ML estimates for materials that may not exist (not simulated directly).

Calculations on a neutral vacancy on the carbon sublattice in La<sub>12</sub>Zn<sub>2</sub>AsAu<sub>2</sub>C (R3, No. 146) (C-rich) with ML-r2SCAN meta-GGA yield a formation energy of 0.94 eV. With ML-r2SCAN meta-GGA, we obtain for a neutral vacancy on the palladium sublattice in TiPd<sub>9</sub>Co<sub>2</sub> (P4/mmm, No. 123) (Pd-rich) a formation energy of 1.33 eV.